| Formula | Functional | Hole barrier from the film into the substrate [eV] |
|---|---|---|
| Pm-3m Ca3SnO(100) on Fd-3m Si(110), fit 2 | ML-r2SCAN+rVV10 with HSE06 band edges | 1.0 |